Surrogate-model predictions

{"formula": "Fm-3m CdF2(111) on Fm-3m PbTe(100)", "xc": "surrogate r²SCAN+rVV10", "work of separation (WoS) [J/m^2]": 0.45}
{"formula": "tetragonal CrO2(110) with a cubic Cu3Au(111) overlayer", "xc": "surrogate r²SCAN+rVV10", "work of separation (WoS) [J/m^2]": 1.46}
{"formula": "Nb(110)/Na2O(111) stack", "xc": "surrogate r²SCAN+rVV10", "remark": "this method failed a lab check: a work of adhesion's change between two substrates", "interfacial cleavage energy [J/m^2]": 0.41}
{"formula": "cubic ScSb(100) with an orthorhombic Cu3Ge(001) overlayer", "xc": "surrogate r²SCAN+rVV10", "work of separation (WoS) [J/m^2]": 1.6}
{"formula": "P4/mbm YB4(001) on Pm-3m K3OI(110)", "xc": "surrogate r²SCAN+rVV10", "remark": "this method failed a lab check: work of separation", "work of separation (WoS) [J/m^2]": 0.61}
{"formula": "Li(110)/α-cristobalite-type SiO2(111) stack", "xc": "surrogate r²SCAN+rVV10", "remark": "this method failed a lab check: a work of adhesion's change between two substrates", "interfacial cleavage energy [J/m^2]": 1.44}
{"formula": "β-Ag2MoO4(111) with a hexagonal Hf(10-11) overlayer", "xc": "surrogate r²SCAN+rVV10", "remark": "this method failed a lab check: work of separation", "work of separation (WoS) [J/m^2]": 3.96}
{"formula": "bcc V(100) with a CsCl-type NdZn(100) overlayer", "xc": "surrogate r²SCAN+rVV10", "work of separation (WoS) [J/m^2]": 3.24}
{"formula": "hexagonal AlB2(10-11) with an orthorhombic Ru4Si3(001) overlayer", "xc": "surrogate r²SCAN+rVV10", "work of separation (WoS) [J/m^2]": 3.37}
{"formula": "hexagonal BeO(10-10) with a hexagonal Cr2AlC(10-10) overlayer", "xc": "surrogate r²SCAN+rVV10", "remark": "this method failed a lab check: work of separation", "work of separation (WoS) [J/m^2]": 0.75}
{"formula": "hexagonal VP(10-10) with a hexagonal LaGa2(10-12) overlayer", "xc": "surrogate r²SCAN+rVV10", "work of separation (WoS) [J/m^2]": 1.82}
{"formula": "P21/c LaTaO4(001) on Fd-3m Si(100)", "xc": "surrogate r²SCAN+rVV10", "work of separation (WoS) [J/m^2]": 1.17}
{"formula": "I4/mcm Ir3Si(101) on I4/mmm WSi2(110)", "xc": "surrogate r²SCAN+rVV10", "work of separation (WoS) [J/m^2]": 4.7}
{"formula": "rock-salt InTe(111) with a cubic ScPt3(110) overlayer", "xc": "surrogate r²SCAN+rVV10", "work of separation (WoS) [J/m^2]": 2.88}
{"formula": "Fm-3m CaO(100) on I41/amd TiO2(112)", "xc": "surrogate r²SCAN+rVV10", "work of separation (WoS) [J/m^2]": 0.48}
{"formula": "cubic AlP(110) with a monoclinic NbAs2(001) overlayer", "xc": "surrogate r²SCAN+rVV10", "remark": "this method failed a lab check: work of separation", "work of separation (WoS) [J/m^2]": 1.8}